Estimated by a model fitted to DFT

HfO2 [P21/c], interstitial S diffusion, monoclinic, charge 0 by surrogate HSE06 -> migration barrier 1.86 eV
bixbyite Y2O3, nearest-neighbour configuration of substitutional S on the O site and a single O interstitial by ML-predicted HSE06 -> binding energy of the pair in charge state +2 3.55 eV
beta-Ga2O3 [C2/m], H interstitial next to a vanadium interstitial by ML-predicted DFT-HSE06 -> binding energy (positive if they attract) (between neutral defects) 0.27 eV
rock-salt MgO, nearest-neighbour pair of a single H interstitial and C on the O sublattice by estimated HSE06 (remark: shallow levels aren't counted) -> energy of the 0/-1 transition below the conduction band bottom 3.32 eV
monoclinic ZrO2, 1NN complex of Hf occupying one Zr site with the Cu_Zr substitutional defect by surrogate HSE06 (remark: shallow levels aren't counted) -> ε(-1/-2) referenced to the valence band edge 1.97 eV
4H-SiC, one H atom in an interstitial position in the first coordination shell of an interstitial Cl atom by ML-predicted HSE06 -> complex binding energy for total charge -2 0.09 eV
wurtzite AlN, antimony atom occupying an aluminum site next to scandium on the aluminum site by ML-predicted HSE06 (remark: shallow levels aren't counted) -> energy of the -1/-2 transition above the valence band top 5.3 eV
c-In2O3, nearest-neighbor pair of a Te_O substitution and Ca replacing an In atom by ML-HSE06 -> binding energy, neutral complex from neutral partners 1.36 eV
zinc-blende GaAs [F-43m], Zn at a Ga site paired with a N_i interstitial by ML-HSE06 -> binding energy (positive if they attract) (Zn_Ga(-1) + N_i(-1) → Zn_Ga–N_i(-2)) -0.29 eV
rutile TiO2, Mg on Ti's site next to interstitial Cu by ML-predicted HSE06 -> binding energy of the complex formed via Mg_Ti(-2) + Cu_i(0) → Mg_Ti–Cu_i(-2) 0.24 eV
HfSiO4 [I41/amd], P_O substitution paired with tantalum substituting for hafnium by ML-estimated HSE06 -> binding energy (positive if they attract) (between neutral defects) 3.08 eV
silicon, single Fe interstitial next to Se at a site normally held by Si by surrogate HSE06 -> binding energy with the Fermi level at the conduction band's bottom 0.57 eV
β-Si3N4 [P63/m], lithium at a silicon site paired with a vacant silicon site by estimated HSE06 (remark: shallow levels aren't counted) -> +1/0 thermodynamic level (from VBM) 0.54 eV
zinc-blende CdTe, complex of Cl at a site normally held by Te and Si substituting for Cd at nearest-neighbour separation by estimated HSE06 -> binding energy for Cl_Te(+1) + Si_Cd(0) → Cl_Te–Si_Cd(+1) 0.66 eV
wurtzite ZnO [P63mc], Na atom occupying a Zn site paired with Zr at a Zn site by ML-predicted HSE06 -> binding energy (positive if they attract) (between neutral defects) 3.59 eV
InP [F-43m], Ni migration by the interstitial mechanism, zinc-blende, charge +1 by ML-predicted r2SCAN -> long-range migration barrier 0.51 eV